A fitted model's guesses for real and hypothetical materials (not calculations):

When Pd8H7 (Fm-3m) is calculated with ML-r2SCAN, the position of the reflectivity dip is 471 nm.
When Mn6Sn3WO21 (C2/c) is calculated with ML-r²SCAN+U shifted to the HSE06 gap, the threshold energy for direct absorption of 1 per micrometer is 2.92 eV.
We ran ML-r²SCAN+rVV10 on CuPd(110) on an YSi(111) substrate and found that its separation between the metal and substrate slabs is 1.79 Å.
When Sc4Ti3Mn6P4Ir6 (Pmm2) is calculated with ML-r2SCAN, the bulk resistivity × electron mean free path is 40.9 ×10⁻¹⁶ Ω m².